# Properties predicted by machine learning for possibly hypothetical materials

strontium copper manganese fluoride (SrCuMnF₆) (C2) by ML-HSE06 -> optical dielectric constant 2.22
Ho5Lu13GeO29 (C2) by ML-r²SCAN and HSE06 -> optical dielectric constant 3.60
Nd2TeO6 (P212121) by ML-HSE06 -> optical dielectric constant 3.63
SrVSe2(PSe4) (P21/c) by ML-r²SCAN -> optical dielectric constant 7.59
Zr3WSn4S12 (R3m) by ML-HSE06 -> optical dielectric constant 10.0
technetium aluminum silicide (TcAlSi) (P4/nmm) by ML-r²SCAN -> ε∞ (r2SCAN) 17.8
Na₅ZnCrSb₃F₁₉ (P-1) by ML-HSE06 -> optical dielectric constant 2.28
cesium lutetium titanium oxide (Cs₂Lu₂Ti₃O₁₀) (C2/c) by ML-HSE06 -> optical dielectric constant 3.87